Neural-network predictions for materials that may not exist.

amorphous SiO2–Al2O3–TiO2 (69.5 mol% SiO2, 22 mol% Al2O3, 8.5 mol% TiO2); ML-r²SCAN (remark: a learned potential made the glass); estimated gap with tail states: 3.24 eV